Within ML-r²SCAN+rVV10 with HSE06 band edges, TiO (001)/cubic GaN (110), lattice match 2 (remark: this method failed a lab check) is found to have a Schottky barrier Φn of 0.43 eV.
Within ML-r²SCAN+rVV10 with HSE06 band edges, ZrMo2 (100)/hexagonal CdS (10-10) (remark: this method failed a lab check) is found to have a Schottky barrier Φn of 0.18 eV.
PtSi (101)/Ge (110) was studied in ML-r²SCAN+rVV10 with HSE06 band edges (remark: this method failed a lab check), where its Schottky barrier Φn equals 0.70 eV.
Within ML-r²SCAN+rVV10 with HSE06 band edges, Fm-3m Cu(111) on P-3m1 Ba3MgNb2O9(0001) (remark: this method failed a lab check) is found to have a Schottky barrier Φn of 1.77 eV.
WN (0001)/Gd3GaO6 (110) was studied in ML-r²SCAN+rVV10 with HSE06 band edges (remark: this method failed a lab check; 4f levels left out), where its Schottky barrier Φn equals 1.83 eV.
Within ML-r²SCAN+rVV10 with HSE06 band edges, Pm-3m ScAl3(110) on Fm-3m BaO(100) (remark: this method failed a lab check) is found to have a Schottky barrier Φn of 0.03 eV.
PdTe2 (0001)/Dy2O3 (110) was studied in ML-r²SCAN+rVV10 with HSE06 band edges (remark: this method failed a lab check; 4f levels left out), where its Schottky barrier Φn equals 3.23 eV.
NiGe (101)/LaYO3 (110) was studied in ML-r²SCAN+rVV10 with HSE06 band edges (remark: this method failed a lab check), where its Schottky barrier Φn equals 3.18 eV.
Within ML-r²SCAN+rVV10 with HSE06 band edges, TiAl3 (112)/Si (110) (remark: this method failed a lab check) is found to have a Schottky barrier Φn of 0.51 eV.
TaB2 (10-11)/Sb2Te2Se (0001) was studied in ML-r²SCAN+rVV10 with HSE06 band edges (remark: this method failed a lab check), where its Schottky barrier Φn equals -0.35 eV.
YNi2 (100)/GdNbO4 (010) was studied in ML-r²SCAN+rVV10 with HSE06 band edges (remark: this method failed a lab check; 4f levels left out), where its Schottky barrier Φn equals 0.72 eV.
Zr3Si (110)/WS2 (0001) was studied in ML-r²SCAN+rVV10 with HSE06 band edges (remark: this method failed a lab check), where its Schottky barrier Φn equals 0.63 eV.
P63/mmc Ti(10-11) on F-43m CdTe(110) was studied in ML-r²SCAN+rVV10 with HSE06 band edges (remark: this method failed a lab check), where its Schottky barrier Φn equals -0.09 eV.
Within ML-r²SCAN+rVV10 with HSE06 band edges, ZrIr3 (111)/Pr2O2S (0001) (remark: this method failed a lab check; 4f levels left out) is found to have a Schottky barrier Φn of 1.47 eV.
Within ML-r²SCAN+rVV10 with HSE06 band edges, YGa2 (0001)/ZnAl2O4 (110) (remark: this method failed a lab check) is found to have a Schottky barrier Φn of 1.97 eV.
Pm-3m HoRh(111) on I-42d SiO2(001), fit 4 was studied in ML-r²SCAN+rVV10 with HSE06 band edges (remark: this method failed a lab check; 4f levels left out), where its Schottky barrier Φn equals 2.61 eV.
Within ML-r²SCAN+rVV10 with HSE06 band edges, Li (100)/CaCd2P2 (0001) (remark: this method failed a lab check) is found to have a Schottky barrier Φn of 0.51 eV.
Within ML-r²SCAN+rVV10 with HSE06 band edges, Al (111)/CeO2 (111), lattice match 3 (remark: this method failed a lab check) is found to have a Schottky barrier Φn of 0.79 eV.
TaO2 (100)/BaNb2O6 (010) was studied in ML-r²SCAN+rVV10 with HSE06 band edges (remark: this method failed a lab check), where its Schottky barrier Φn equals 0.24 eV.
Within ML-r²SCAN+rVV10 with HSE06 band edges, NbAs (001)/Sr2Si (100) (remark: this method failed a lab check) is found to have a Schottky barrier Φn of 0.04 eV.
Within ML-r²SCAN+rVV10 with HSE06 band edges, PtCoO2 (0001)/K2S (111), lattice match 3 (remark: this method failed a lab check) is found to have a Schottky barrier Φn of 0.61 eV.
Within ML-r²SCAN+rVV10 with HSE06 band edges, P21/c MoO2(010) on R-3 ZnPdF6(01-12) (remark: this method failed a lab check) is found to have a Schottky barrier Φn of 0.67 eV.
Pd3Sn (111)/GeS (100) was studied in ML-r²SCAN+rVV10 with HSE06 band edges (remark: this method failed a lab check), where its Schottky barrier Φn equals 0.81 eV.
Within ML-r²SCAN+rVV10 with HSE06 band edges, ZrAl3 (001)/Ge (100) (remark: this method failed a lab check) is found to have a Schottky barrier Φn of 0.62 eV.
Pnma Ni3B(010) on Fm-3m CsH(100) was studied in ML-r²SCAN+rVV10 with HSE06 band edges (remark: this method failed a lab check), where its Schottky barrier Φn equals 0.35 eV.
Within ML-r²SCAN+rVV10 with HSE06 band edges, P63/mmc La(0001) on Pnma YFeO3(110) (remark: this method failed a lab check) is found to have a Schottky barrier Φn of 0.77 eV.
Ti5Si3 (10-11)/Ba3In2O6 (001) was studied in ML-r²SCAN+rVV10 with HSE06 band edges (remark: this method failed a lab check), where its Schottky barrier Φn equals -0.44 eV.
CoPt (001)/PbSb2O6 (10-12) was studied in ML-r²SCAN+rVV10 with HSE06 band edges (remark: this method failed a lab check), where its Schottky barrier Φn equals 0.72 eV.
ScAs (100)/TlInTe2 (110), lattice match 2 was studied in ML-r²SCAN+rVV10 with HSE06 band edges (remark: this method failed a lab check), where its Schottky barrier Φn equals 0.46 eV.
Within ML-r²SCAN+rVV10 with HSE06 band edges, TiGe2 (001)/PbZrO3 (001) (remark: this method failed a lab check) is found to have a Schottky barrier Φn of 0.73 eV.
PdGa (111)/GeSb2Te4 (0001) was studied in ML-r²SCAN+rVV10 with HSE06 band edges (remark: this method failed a lab check), where its Schottky barrier Φn equals 0.00 eV.
NbSi2 (10-11)/MgBr2 (0001) was studied in ML-r²SCAN+rVV10 with HSE06 band edges (remark: this method failed a lab check), where its Schottky barrier Φn equals 1.75 eV.